Sr$_{2}$FeC (space group P6/m) was studied in ML-DFT (r2SCAN), where its predicted energy gap equals 0.00 eV. Within ML-r2SCAN+rVV10 with HSE06 band edges, cubic SrS (100)/rhombohedral BaTiF$_{6}$ (11$\bar{2}$0) is found to have a valence band offset of SrS with respect to BaTiF$_{6}$ of 5.29 eV.